Ge0.90625Si0.09375/Ge0.75Si0.25 heterostructure, pseudomorphic on Ge(110); ML-HSE06+SOC (remark: this method failed a lab check); Ec(second layer) - Ec(first layer) -0.01 eV
non-crystalline Si–Mg–O–N (28.7 at.% Si, 12.9 at.% Mg, 35.1 at.% O and 23.4 at.% N); ML-r2SCAN+rVV10 (remark: a learned potential made the glass); modulus of elasticity 142 GPa
CoGaAlS4 [Fdd2], temperature: 300; ML-r2SCAN+rVV10; κL (avg., isotopically pure, 300 K, r2SCAN-BTE) 9.0 W m-1 K-1
In0.125Ga0.875As0.9375P0.0625/In0.0625Al0.9375As on In0.25Al0.75As(001); ML-HSE06+SOC (remark: this method failed a lab check); Ev(first layer) - Ev(second layer) 0.51 eV
LiMnPt6 [Fm-3m]; ML-DFT-r2SCAN; electron-phonon resistivity at 300 K 18.3 uOhm cm
Rb2Ba3Cu2As2S10 [P-1]; ML-r2SCAN+rVV10; average electron effective mass 1.54 mₑ
P42/mnm CoF2(100) on F-43m ErAuSn(110), fit 3; ML-r2SCAN+rVV10 with HSE06 band edges (remark: 4f levels left out); Ev(film) - Ev(substrate) -3.01 eV
Fm-3m TaC(100) on P42/mnm Bi2MgO6(100); ML-r2SCAN+rVV10 with HSE06 band edges (remark: this method failed a lab check); Schottky barrier height for electrons -0.87 eV
In0.75Al0.125Ga0.125As/In0.25Ga0.75As0.5Sb0.5 heterostructure, pseudomorphic on InP(001); ML-HSE06+SOC (remark: this method failed a lab check); Ec(second layer) - Ec(first layer) 0.34 eV
NiIrSi2 [P21/m], (001) surface; ML-DFT-r2SCAN; surface energy 1.99 J/m²
HfSi2 on InAlAs2(110); ML-DFT-r2SCAN; energy per unit interface area 0.70 J/m²
Ti3SiO8 [C222], Va_O; ML-DFT-HSE06 (remark: further charges may be stable); (+/0) charge transition level above the VBM 3.92 eV